# Neural-network predictions (not first-principles results)

ML-HSE06 hybrid DFT run on rhombohedral K5CuSb2 (R-3m, #166), point defect Sr_K (remark: further charges may be stable) finished: (0/-) acceptor level above the valence band = 1.66 eV
ML-r2SCAN with HSE06 band edges run on monoclinic Ba3LaCuAs4 (P21/c, #14), point defect As_i (remark: further charges may be stable) finished: (0/-) acceptor level above the valence band = 0.36 eV
ML-r2SCAN with HSE06 band edges run on orthorhombic Cu2CdSiSe4 (Pmn21, #31), point defect Cr_Cd (remark: further charges may be stable) finished: (0/-) acceptor level above the valence band = 1.30 eV
ML-r2SCAN with HSE06 band edges run on monoclinic SrMg3HfN4 (Cm, #8), point defect Zn_Hf (remark: further charges may be stable) finished: (0/-) acceptor level above the valence band = 0.79 eV
ML-r2SCAN+rVV10 with HSE06 band edges run on BaMg5Bi4 (P-3m1), Li on Mg's site (remark: further charges may be stable) finished: (0/-) acceptor level above the valence band = 0.00 eV
ML-HSE06 hybrid DFT run on wurtzite-kesterite CZSiS, point defect V_S (remark: further charges may be stable) finished: (0/-) acceptor level above the valence band = 2.09 eV
ML-HSE06 hybrid DFT run on tetragonal CuGa3As2Se2 (P-4m2, #115), point defect Co_Ga (remark: further charges may be stable) finished: (0/-) acceptor level above the valence band = 0.00 eV
ML-PBE0 run on monoclinic zirconium(IV) oxide (P21/c, #14), point defect Ta_Zr (remark: further charges may be stable) finished: (0/-) acceptor level above the valence band = 5.35 eV
ML-DD-RSH-CAM run on tetragonal NaIn3P2Se2 (P-4m2, #115), point defect V_Na (remark: further charges may be stable) finished: (0/-) acceptor level above the valence band = 0.32 eV
ML-HSE06 hybrid DFT run on orthorhombic LiBiPd2O4 (Pna21, #33), point defect V_O (remark: further charges may be stable) finished: (0/-) acceptor level above the valence band = 1.44 eV
ML-r2SCAN with HSE06 band edges run on tetragonal SrZnF4 (I41/a, #88), point defect S_F (remark: further charges may be stable) finished: (0/-) acceptor level above the valence band = 3.86 eV
ML-r2SCAN with HSE06 band edges run on BaZnO2 (Pna21), K on Ba's site (remark: further charges may be stable) finished: (0/-) acceptor level above the valence band = 0.68 eV
ML-HSE06 hybrid DFT run on rhombohedral Ba3Si2N4 (R-3, #148), point defect As_N (remark: further charges may be stable) finished: (0/-) acceptor level above the valence band = 1.37 eV
ML-HSE06 hybrid DFT run on tetragonal Ca4Sb2O (I4/mmm, #139), point defect C_Sb (remark: further charges may be stable) finished: (0/-) acceptor level above the valence band = 0.46 eV
ML-HSE06 hybrid DFT run on rhombohedral Cs2Sn(NH2)6 (R-3, #148), point defect V_Cs (remark: further charges may be stable) finished: (0/-) acceptor level above the valence band = 0.95 eV
ML-DD-RSH-CAM run on rhombohedral PtO2N2 (R-3m, #166), point defect H_i (remark: further charges may be stable) finished: (0/-) acceptor level above the valence band = 3.56 eV